Estimates, from a fitted model

# ML-estimated Debye temperature Θ_D [K]; ML-estimated Young's modulus [GPa]; ML-estimated thermal conductivity [W/(m K)]; ML-estimated hardness [GPa]
Al13Ba: 416, 93, 41.5, 3.3
Mn3Si5Tb2: 476, 201, 4.04, 9
Ge12Ti19: 469, 215, 10.2, 10
Au0.99Fe0.01: 159, 73, 213, 1.0
Fd-3m Cu2.1Mn0.9Si4: 486, 180, 13.5, 9
Ni0.93Ge0.07: 442, 214, 54, 2.4
BaSb2Pt2: 182, 71, 14.2, 3.3
Hf0.85Zr0.15B2: 733, 538, 103, 20
Fm-3m Cu0.7Sb0.3: 277, 103, 54, 3.1
K2MnMo3O11: 277, 41.1, 1.84, 3.0
Gd0.6Dy1.4Si2.95Ni0.87: 393, 161, 12.2, 6.1
Au2SiTl: 130, 51, 21.2, 1.9
Li1.88Mg0.12Ti2CoIrSi2: 483, 227, 6.8, 9
Co0.093Ni0.837Si2.93Tm2: 394, 166, 11.6, 7.0
NbP2Rb2S13Y3: 247, 43.3, 0.84, 2.5
LaGePd: 235, 85, 5.3, 4.1
Pd4RhY: 307, 174, 35.0, 3.9
CdCr: 272, 98, 15.5, 1.7
As2Cr3O2Pb2: 226, 98, 2.44, 4.0
As2MgNi2: 299, 96, 24.1, 3.4
Co2CsSe3: 161, 28.7, 1.68, 1.6
Co6GaMo6: 419, 268, 11.1, 11
Mn1.6125Os0.5375Ir5B2: 299, 292, 9.6, 7.4
C6Y: 546, 249, 41.7, 19